# Machine-learning estimates for materials that may not exist

ML-r2SCAN+rVV10 run on ZnLa2Ac3NaSe5(110) surface [Pm-3m] finished: E_surf = 0.8 J/m^2
ML-r2SCAN+rVV10 with HSE06 band edges run on TbAs(100)/LaOF(001) stack (remark: this method failed a lab check; 4f levels left out) finished: n-SBH = 2.9 eV
ML-DFT-r2SCAN run on amorphous HfO2 with a crystalline Ta3HfN4 metal gate, with 2 interfacial O atoms per nm² (remark: a learned potential made the glass) finished: work of adhesion Wad for rigid separation = 2.3 J/m^2
ML-r2SCAN+rVV10 run on BiNiSc(110) surface [F-43m], from the bulk band edges finished: ionization potential = 3.8 eV